Ba6Ca8Cu2AgCN3 (space group C2/m) by ML-r²SCAN+rVV10 -> ε2^inter(5 eV) 2.79
Pb9Co3Mg4Tb15Sr5 (space group P4/mmm) by ML-r2SCAN meta-GGA -> ε2^inter(5 eV) 6.62
Fe3Y8Se4Te (space group R-3m) by ML-r2SCAN meta-GGA -> ε2^inter(5 eV) 7.63
Te8As14P2Pd49Pt7 (space group Cm) by ML-r2SCAN meta-GGA -> ε2^inter(5 eV) 6.33